Surrogate-model predictions

Q: What does surrogate r²SCAN+rVV10 give for TiAl(101) on a SnO(001) substrate (remark: this method failed a lab check: a work of adhesion's change between two substrates)?
A: The W_sep is 1.04 J/m².

Task: estimate the surrogate r²SCAN+rVV10 result for a CdI2-type PdTe2(0001)/hexagonal YB2(10-11) stack.
Answer: W_sep 1.69 J/m²

Task: estimate the surrogate r²SCAN+rVV10 result for a tetragonal TaMoN(001)/orthorhombic TlF3(010) stack (remark: this method failed a lab check: work of separation).
Answer: W_sep 4.11 J/m²

Task: estimate the surrogate r²SCAN+rVV10 result for F-43m TbNiSb(110) on P42/mnm MgSb2O6(001).
Answer: W_sep 3.3 J/m²

Q: What does surrogate r²SCAN+rVV10 give for Ag(111) on a C-terminated W2C(110) substrate (remark: this method has passed no lab check, and failed one on pairs that react)?
A: The W_sep is 2.14 J/m².

Task: estimate the surrogate r²SCAN+rVV10 result for CuPd(110) on a Ru-terminated RuSi(111) substrate (remark: this method has passed no lab check, and failed one on pairs that react).
Answer: W_sep 3.31 J/m²

Task: estimate the surrogate r²SCAN+rVV10 result for a hexagonal Mo2GaC(0001)/orthorhombic Pd7Se4(010) stack.
Answer: W_sep 3.69 J/m²

Q: What does surrogate r²SCAN+rVV10 give for Fe(110) on a B-terminated NbB2(0001) substrate (remark: this method has passed no lab check, and failed one on pairs that react)?
A: The W_sep is 4.7 J/m².

Task: estimate the surrogate r²SCAN+rVV10 result for a hexagonal Hf5Al3N(0001)/rhombohedral Bi2Se3(0001) stack (remark: this method failed a lab check: work of separation).
Answer: W_sep 2.06 J/m²

Task: estimate the surrogate r²SCAN+rVV10 result for Fm-3m MgO(100) on R-3m SrCeN2(10-14).
Answer: W_sep 0.68 J/m²

Q: What does surrogate r²SCAN+rVV10 give for a body-centered cubic Li(100)/orthorhombic Nb2B3(010) stack?
A: The W_sep is 2.06 J/m².

Q: What does surrogate r²SCAN+rVV10 give for Fm-3m LaH2(111) on P-31m Li2ZrF6(10-10) (remark: this method failed a lab check: work of separation)?
A: The W_sep is 0.42 J/m².

Task: estimate the surrogate r²SCAN+rVV10 result for a hexagonal Nb5N6(0001)/tetragonal Ta2Si(112) stack.
Answer: W_sep 3.75 J/m²

Q: What does surrogate r²SCAN+rVV10 give for a TiAl3-type NbGa3(001)/orthorhombic Cu3Ge(100) stack?
A: The W_sep is 2.63 J/m².

Q: What does surrogate r²SCAN+rVV10 give for an orthorhombic Ta5B6(010)/TiSi2(010) [Cmcm] stack?
A: The W_sep is 4.47 J/m².

Task: estimate the surrogate r²SCAN+rVV10 result for R-3c LaCuO3(11-20) on P4/mmm CoPt(001).
Answer: W_sep 3.29 J/m²